- Cu (111) [Fm-3m]/BaAgP (11-20) [P6$_{3}$/mmc] interface: ML-r²SCAN+rVV10 with HSE06 band edges (remark: this method failed a lab check) electron barrier 0.29 eV